These calculated values have been blurred a little, so none is exact

1. wurtzite GaN, complex of the N interstitial and As occupying one N site at nearest-neighbour separation: approximate HSE06 (remark: As_N–N_i(+3) has rearranged away from the named sites) energy lowering upon pairing, As_N(+1) + N_i(+2) → As_N–N_i(+3) 1.4 eV
2. corundum (Al2O3), single N atom replacing O and substitutional N on the O site side by side: approximate HSE06 binding energy associated with N_O(0) + N_O(0) → N_O–N_O(0) 0.49 eV
3. 2H-MoS2 (space group P63/mmc), W-on-Mo substitution paired with substitutional F on the S site at nearest-neighbour distance: approximate HSE06 E(+1/0) − E_VBM 0.64 eV
4. HfZrO4 (space group Pc), Ta-on-Hf substitution as a nearest neighbour of substitutional Sr on the Hf site, an ordered alloy: approximate HSE06 -1/-2 level, VBM-referenced 5.11 eV
5. monoclinic HfO2, substitutional Ta on the Hf site immediately neighbouring the N_i defect: approximate HSE06 (remark: Ta_Hf–N_i can rearrange into a lower defect) energy of the +3/+2 transition below the conduction band bottom 3.08 eV
6. bixbyite Sc2O3, vacancy left by a missing Sc atom directly beside the H interstitial: approximate HSE06 pair binding energy at total charge -4 -0.97 eV
7. SiO2 (space group P3221), Fe migration by the interstitial mechanism, α-quartz, charge +1, unpaired electrons: 3: approximate HSE06 kinetic barrier to long-range diffusion (along [0 0 1]) 0.26 eV
8. wurtzite AlN (space group P63mc), Ge_Al-Hf_Al pair: approximate HSE06 ε(0/-1) − E_V 4.92 eV
9. β-Ga2O3 (space group C2/m), 1NN complex of substitutional Be on the Ga site with Si at a site normally held by Ga: approximate HSE06 binding energy (positive if they attract) (between neutral defects) 3.43 eV
10. monoclinic ZrO2, Y-on-Zr substitution adjacent to a single Si atom replacing Zr: approximate HSE06 position of the 0/-1 level above the VBM 0.87 eV
11. cubic GaAs, single N atom replacing As and the Li interstitial on neighbouring sites: approximate HSE06 complex binding energy with E_F at mid-gap -0.16 eV
12. 3C-SiC, B on Si's site next to interstitial H: approximate HSE06 binding energy (positive if they attract) (between neutral defects) 3.81 eV
13. Cu (space group Fm-3m), W_Cu-V_Cu pair, fcc: approximate r2SCAN long-range migration barrier (in all three dimensions) 1.4 eV
14. GeO2 (space group P3121), migration of interstitial In, α-quartz, charge +1: approximate HSE06 (remark: The lowest form's or the saddle's largest moves, in the smaller cell and then in HSE06, add up to over 0.8 Å, so HSE06's value is less sure) activation energy for migration (along [0 0 1]) 0.45 eV
15. ZnO (space group P63mc), nickel migration by the vacancy mechanism, wurtzite, on Zn's site, paired with a vacancy of Zn, charge -2, unpaired electrons: 2: approximate r2SCAN hopping barrier for long-range diffusion (within the (0 0 1) plane) 1.32 eV
16. Si-I, Se_Si substitution paired with the Si vacancy: approximate HSE06 thermodynamic charge transition level (+1/0) from the valence band 0.35 eV
17. InGaZnO4 (space group P2/m), vacant zinc site next to a vacancy on the zinc site, an ordered alloy: approximate HSE06 (remark: v_Zn–v_Zn(-4) may not be converged; v_Zn–v_Zn can rearrange into a lower defect) pair binding energy at total charge -4 -1.06 eV
18. CaF2 (space group Fm-3m), interstitial Zr diffusion, fluorite-type, charge +4: approximate r2SCAN (remark: 2 of the search's elastic bands or relaxations gave no result, which could hide a lower path; In r2SCAN a form with the displaced host atom further from the guest, or the host further rearranged, lies up to 0.8 eV below the lowest compact form; The r2SCAN search in 324 sites also met a path whose top is at only about 2.4 eV; The lowest form's or the saddle's largest moves, in the smaller cell and then in HSE06, add up to over 0.8 Å, so HSE06's value is less sure) rate-limiting migration barrier (in all three dimensions) 2.63 eV
19. rutile SnO2, N_O-V_O complex: approximate HSE06 (remark: N_O–v_O(+6) may not be converged; the host may rearrange around N_O–v_O(+6)) charge transition level (+6/+2) below the conduction band minimum 2.44 eV
20. Ge (space group Fd-3m), Ti_i, q = +2, diamond-cubic, unpaired electrons: 2: approximate r2SCAN migration barrier (in all three dimensions) 0.79 eV
21. hexagonal La2O3 (space group P-3m1), substitutional C on the La sublattice: approximate HSE06 (remark: a lower state of C_La(+2) may be missing; C_La can rearrange into a lower defect) position of the +2/+1 level above the VBM 0.91 eV
22. ZnSe (space group F-43m), interstitially diffusing Br [+1], zinc-blende: approximate r2SCAN diffusion barrier (in all three dimensions) 1.08 eV
23. SrTiO3 (space group I4/mcm), C in interstitial configuration in charge state +4, tetragonal: approximate HSE06 migration barrier (in all three dimensions) 1.65 eV
24. MgO (space group Fm-3m), Li occupying one Mg site directly beside H at an interstitial site: approximate HSE06 thermodynamic charge transition level (0/-2) from the valence band 5.93 eV